{"formula": "RuSb2 (110)/SnO2 (100)", "xc": "ML-r2SCAN+rVV10", "remark": "this method failed a lab check", "W_sep [J/m2]": 0.97}
{"formula": "IrF3 (10-11)/tetragonal MoO2 (100)", "xc": "ML-r2SCAN+rVV10", "remark": "this method failed a lab check", "W_sep [J/m2]": 1.76}
{"formula": "PrH2 (111)/TaNi3 (010)", "xc": "ML-r2SCAN+rVV10", "remark": "this method failed a lab check", "W_sep [J/m2]": 2.94}
{"formula": "AuSn4 (110)/VN (100)", "xc": "ML-r2SCAN+rVV10", "remark": "this method failed a lab check", "W_sep [J/m2]": 0.95}